## HfSiO₄(101) (zircon type)–Li(110) interface
ML-r2SCAN+rVV10 results
remark: this method failed a lab check
ideal work of separation: 1.54 J/m^2

## orthorhombic Ga₂MgSiN₄ [Pmn2₁], Mg_Ga center
an ML model of the study of a defect (r2SCAN, against HSE06's band edges, with one trapped carrier's self-interaction removed) results
remark: further charges may be stable
defect formation energy E_f (EF at midgap, most favorable chemical potentials): 0.44 eV

## TiNb2Zn2 [R-3m], (01-15) surface
ML-r2SCAN results
γ_surf: 1.91 J/m^2

## ML PtTe₂/NiSi₂(111)
ML-r2SCAN+rVV10 with HSE06 band edges results
remark: this method failed a lab check
electron barrier height: 0.81 eV

## amorphous Ta47Nb44Al9 oxide
ML-r2SCAN results
remark: a learned potential made the glass
static relative permittivity εr: 18.7

## GaAs₁₋ₓSbₓ (x = 0.0625)/Si₀.₆₅₆₂₅Ge₀.₂₁₈₇₅Sn₀.₁₂₅ heterostructure, pseudomorphic on Ge(001)
ML-HSE06+SOC results
remark: this method failed a lab check
Ec(Si₀.₆₅₆₂₅Ge₀.₂₁₈₇₅Sn₀.₁₂₅) - Ec(GaAs₀.₉₃₇₅Sb₀.₀₆₂₅): -0.17 eV

## orthorhombic RaGe₇N₁₀ [Aea2], S_N center, growth conditions most conducive to defect formation
ML-r2SCAN with HSE06 band edges results
remark: further charges may be stable
formation energy (EF = Eg/2): 1.74 eV

## Ru alloyed with Ti (T = 550 K)
ML-r2SCAN results
Gibbs free energy of grain boundary segregation: -0.28 eV

## triclinic Y₅GeMo₈AsO₃₆ [P-1]
ML-HSE06 results
estimated band gap Eg: 4.62 eV

## TiO2 [P21/c], (-111) surface
ML-r2SCAN results
ionization potential: 7.52 eV

## orthorhombic PdNb₆Ta₅ [Immm]
ML-r2SCAN results
modulus of rigidity: 51 GPa

## amorphous Ta62Mo27Al11 oxide
ML-r2SCAN with HSE06's shift results
remark: a learned potential made the glass; this method failed a lab check
estimated Tauc band gap: 4.17 eV

## orthorhombic Co₂Sc₃Sb₃ [Pnma]
ML-r2SCAN results
E_f: -0.71 eV/atom

## monoclinic PbNa₂O₃ [C2/c]
ML-HSE06 results
estimated band gap Eg: 2.33 eV

## (SiO₂)₀.₆₂₁(Al₂O₃)₀.₂₉(Ta₂O₅)₀.₀₉ glass
ML-r2SCAN+rVV10 results
remark: a learned potential made the glass
density: 3.33 g/cm3

## B₃C₉₇ glass (3.084 g/cc)
ML-r2SCAN+rVV10 results
remark: a learned potential made the glass
ΔEf: 0.57 eV/atom